Machine-learning estimates, not calculations

ML-predicted r2SCAN+rVV10 run on tetragonal Nb₄N₅(001)/tetragonal BaZrN₂(001) stack (remark: this method failed a lab check: work of separation) finished: work of separation W_sep = 1.34 J/m²
ML-predicted r2SCAN+rVV10 run on Rh(001) on Bi₂O₃(010) (remark: this method failed a lab check: a work of adhesion's change between two substrates) finished: work of separation W_sep = 1.24 J/m²
ML-predicted r2SCAN+rVV10 run on Fm-3m CaTe(100) on Pbcn AlTaO4(001) finished: work of separation W_sep = 0.9 J/m²
ML-predicted r2SCAN+rVV10 run on P-421c Pd4Se(100) on Pnma LaYO3(110) (remark: this method failed a lab check: work of separation) finished: work of separation W_sep = 1.46 J/m²
ML-predicted r2SCAN+rVV10 run on tetragonal SnO₂(100)/tetragonal GdVO₄(100) stack finished: work of separation W_sep = 0.67 J/m²
ML-predicted r2SCAN+rVV10 run on hexagonal NbB₂(11-20)/hexagonal Pt₂Ge(10-10) stack finished: work of separation W_sep = 3.7 J/m²
ML-predicted r2SCAN+rVV10 run on P6/mmm YbSi2(11-21) on P63mc BeO(10-10) (remark: this method failed a lab check: work of separation) finished: work of separation W_sep = 0.9 J/m²
ML-predicted r2SCAN+rVV10 run on Sb(0001) on NiGe(111) (remark: this method has passed no lab check, and failed one on pairs that react) finished: work of separation W_sep = 0.85 J/m²
ML-predicted r2SCAN+rVV10 run on cubic TiC(100)/rhombohedral LiRhO₂(10-14) stack (remark: this method failed a lab check: work of separation) finished: work of separation W_sep = 3.34 J/m²
ML-predicted r2SCAN+rVV10 run on trigonal ZrTe₂(0001)/rhombohedral RbDyO₂(0001) stack (remark: this method failed a lab check: work of separation) finished: work of separation W_sep = 0.36 J/m²
ML-predicted r2SCAN+rVV10 run on hexagonal ThNi₂(0001)/tetragonal Ti₂N(111) stack finished: work of separation W_sep = 4.27 J/m²
ML-predicted r2SCAN+rVV10 run on hexagonal MoC(10-10)/tetragonal MnO₂(100) stack (remark: this method failed a lab check: work of separation) finished: work of separation W_sep = 1.96 J/m²
ML-predicted r2SCAN+rVV10 run on cubic InAs(110)/orthorhombic ThSe₂(101) stack finished: work of separation W_sep = 0.62 J/m²
ML-predicted r2SCAN+rVV10 run on Sr(001) on VB(111) (remark: this method has passed no lab check, and failed one on pairs that react) finished: work of separation W_sep = 2.01 J/m²
ML-predicted r2SCAN+rVV10 run on Pm-3m HoRh(100) on Fm-3m Co2FeAl(111) finished: work of separation W_sep = 4.57 J/m²
ML-predicted r2SCAN+rVV10 run on orthorhombic Sb₂Se₃(100)/rhombohedral NaYS₂(10-14) stack finished: work of separation W_sep = 0.33 J/m²
ML-predicted r2SCAN+rVV10 run on trigonal Ta₂C(10-10)/cubic MgAg(100) stack finished: work of separation W_sep = 3.08 J/m²
ML-predicted r2SCAN+rVV10 run on F-43m GaSb(111)A on Pnma ThSe2(001) finished: work of separation W_sep = 0.94 J/m²
ML-predicted r2SCAN+rVV10 run on tetragonal MgF₂(100)/rhombohedral RbLuO₂(0001) stack finished: work of separation W_sep = 0.21 J/m²
ML-predicted r2SCAN+rVV10 run on TiO₂(112) (I4₁/amd)/cubic K₃OI(110) stack finished: work of separation W_sep = 0.43 J/m²
ML-predicted r2SCAN+rVV10 run on cubic Ag(110)/cubic Cs₂TeCl₆(110) stack (remark: this method failed a lab check: work of separation) finished: work of separation W_sep = 0.38 J/m²
ML-predicted r2SCAN+rVV10 run on tetragonal Pt₂Si(101)/tetragonal K₂PdCl₄(001) stack (remark: this method failed a lab check: work of separation) finished: work of separation W_sep = 0.41 J/m²
ML-predicted r2SCAN+rVV10 run on tetragonal NbRu(110)/orthorhombic Cu₂GeTe₃(121) stack finished: work of separation W_sep = 2.71 J/m²
ML-predicted r2SCAN+rVV10 run on P63/mmc NiAs(10-10) on Pm-3m YAg(111) finished: work of separation W_sep = 3.05 J/m²